Surrogate-model predictions

{"compound": "monoclinic HfO2", "system": "Se replacing an O atom paired with a Sn atom occupying a Hf site", "method": "estimated HSE06", "binding energy of the 0 complex [eV]": 0.61}
{"compound": "wurtzite AlN", "system": "Fe_Al substitution paired with Sc substituting for Al", "method": "ML-estimated HSE06", "remark": "shallow levels aren't counted", "distance of the 0/-1 level below the conduction band [eV]": 2.31}
{"compound": "ceria (CeO2)", "system": "complex of a Ti atom occupying a Ce lattice site and an interstitial vanadium atom", "method": "surrogate HSE06", "binding energy for Ti(Ce)⁰ + vanadium(i)⁰ ⇌ (Ti(Ce)–vanadium(i))⁰ (> 0 is attractive) [eV]": 1.24}
{"compound": "HfZrO4", "system": "interstitial Mn atoms in charge state +3, ordered ferroelectric", "method": "surrogate r2SCAN", "diffusion barrier [eV]": 2.18}
{"compound": "diamond", "system": "F interstitial with N on the C sublattice as its nearest neighbour", "method": "ML-estimated HSE06", "neutral complex dissociation energy [eV]": 5.68}
{"compound": "monoclinic ZrO2", "system": "copper substituting for zirconium beside aluminum in place of one zirconium atom", "method": "ML-HSE06", "remark": "shallow levels aren't counted", "E(+1/0) − E_VBM [eV]": 0.51}
{"compound": "c-In2O3", "system": "1NN complex of a single Cd atom replacing In with a single P atom replacing In", "method": "surrogate HSE06", "remark": "shallow levels aren't counted", "transition level above valence band (+2/+1) [eV]": 0.37}
{"compound": "rutile GeO2", "space_group": "P42/mnm", "system": "nearest-neighbour configuration of Mg substituting for Ge and a single H interstitial", "method": "ML-predicted HSE06", "stabilization energy of the pair in Mg_Ge(-2) + H_i(+1) → Mg_Ge–H_i(-1) [eV]": 1.28}
{"compound": "molybdenite (MoS2)", "space_group": "P63/mmc", "system": "complex of a single Cl atom replacing S and the Li interstitial at nearest-neighbour separation", "method": "surrogate HSE06", "energy lowering upon pairing, Cl_S(0) + Li_i(+1) → Cl_S–Li_i(+1) [eV]": -0.05}
{"compound": "zinc-blende GaP", "system": "1NN complex of a vacancy on the P sublattice with substitutional Be on the Ga site", "method": "ML-predicted HSE06", "energy released by the reaction Be_Ga(-1) + v_P(0) → Be_Ga–v_P(-1) [eV]": 0.47}
{"compound": "zinc-blende ZnSe", "space_group": "F-43m", "system": "complex of La substituting for Zn and interstitial Se", "method": "ML-predicted HSE06", "remark": "shallow levels aren't counted", "+1/0 charge-state transition energy above the VBM [eV]": 2.37}
{"compound": "SiC", "space_group": "F-43m", "system": "+2 state of Nb substituting Si and migrating via a Si vacancy, 3C", "method": "ML-estimated HSE06", "kinetic barrier to long-range diffusion [eV]": 6.29}
{"compound": "rutile TiO2", "system": "interstitial N atom and Ag occupying one Ti site side by side", "method": "ML-HSE06", "binding energy at E_F = mid-gap [eV]": 0.58}
{"compound": "ZnO", "space_group": "P63mc", "system": "Ge migration by the vacancy mechanism, wurtzite, on Zn's site, paired with a vacancy of Zn, charge 0", "method": "ML-predicted r2SCAN", "migration barrier [eV]": 1.89}
{"compound": "bulk hexagonal BN", "system": "In occupying one B site paired with an interstitial B atom at nearest-neighbour distance", "method": "ML-predicted HSE06", "remark": "shallow levels aren't counted", "+2/+1 charge-state transition energy above the VBM [eV]": 1.07}
{"compound": "theta-Al2O3", "space_group": "C2/m", "system": "single Se atom replacing O paired with Zr substituting for Al at nearest-neighbour distance", "method": "estimated HSE06", "binding energy (positive if they attract) (Se_O(+2) + Zr_Al(+1) → Se_O–Zr_Al(+3)) [eV]": -0.83}